Estimated by a model fitted to DFT

- GaAs [F$\bar{4}$3m, No. 216], gallium-vacancy-assisted migration of gallium-site cadmium, zinc-blende, q=-4: ML-r²SCAN migration barrier 2.05 eV
- α-quartz SiO$_{2}$, defect pair of interstitial lithium and an arsenic-for-silicon substitution: estimated HSE06 (remark: shallow levels aren't counted) transition level above valence band (0/-2) 7.29 eV
- HfO2 [Pca21], Re migration by the interstitial mechanism, polar orthorhombic, charge 0: estimated HSE06 migration barrier 2.28 eV
- h-BN [P63/mmc], B on N's site next to interstitial Cu: ML-HSE06 binding energy (positive if they attract) (B_N(0) + Cu_i(+1) → B_N–Cu_i(+1)) 1.57 eV
- Ga$_{2}$O$_{3}$ [C2/m, No. 12], interstitial nickel (Ni$_\text{i}$) diffusion, β-phase, q=0: ML-r²SCAN migration barrier 0.37 eV
- ZrO2 [P42/nmc], S migration by the vacancy mechanism, tetragonal, on O's site, paired with a vacancy of O, charge +2: ML-estimated r²SCAN migration barrier 1.6 eV
- Al$_{2}$O$_{3}$ [C2/m, No. 12], oxygen-vacancy-assisted migration of oxygen-site silicon, θ-phase, q=-2: estimated HSE06 migration barrier 4.33 eV
- 4H-SiC [P6$_{3}$mc, No. 186], defect pair of interstitial vanadium and an aluminum-for-carbon substitution: ML-estimated HSE06 binding energy (positive if they attract) (Al_C(-1) + vanadium_i(+2) → Al_C–vanadium_i(+1)) 1.92 eV
- bixbyite In$_{2}$O$_{3}$, defect pair of interstitial beryllium and an oxygen-on-indium antisite defect: surrogate HSE06 (remark: shallow levels aren't counted) transition level below conduction band (+2/+1) 1.47 eV
- wurtzite ZnO [P63mc], Ga on O's site next to Ge on Zn's site: ML-estimated HSE06 (remark: shallow levels aren't counted) transition level above valence band (+3/+1) 0.62 eV
- diamond cubic Si [Fd$\bar{3}$m, No. 227], defect pair of interstitial vanadium and interstitial iron: estimated HSE06 (remark: shallow levels aren't counted) transition level above valence band (+1/0) 0.89 eV
- zincblende InP, defect pair of interstitial carbon and interstitial carbon: ML-predicted HSE06 binding energy (positive if they attract) (C_i(+1) + C_i(+1) → C_i–C_i(+2)) 2.02 eV
- InGaZnO$_{4}$ [P2/m, No. 10], defect pair of a silicon-for-zinc substitution and an arsenic-for-zinc substitution, an ordered alloy: ML-estimated HSE06 binding energy (positive if they attract) (Fermi level at mid-gap) -0.99 eV
- Si2N2O [Cmc21], As on N's site next to interstitial Li: ML-HSE06 binding energy (positive if they attract) (between neutral defects) 0.83 eV
- wurtzite AlN, defect pair of a zinc-for-aluminum substitution and a zinc-for-aluminum substitution: estimated HSE06 (remark: shallow levels aren't counted) transition level above valence band (+1/0) 0.15 eV
- alpha-GaN, defect pair of interstitial manganese and a copper-for-gallium substitution: ML-estimated HSE06 (remark: shallow levels aren't counted) transition level above valence band (+2/+1) 0.16 eV
- zincblende GaP, defect pair of interstitial beryllium and a phosphorus-site vacancy: ML-estimated HSE06 (remark: shallow levels aren't counted) transition level above valence band (+3/+1) 0.22 eV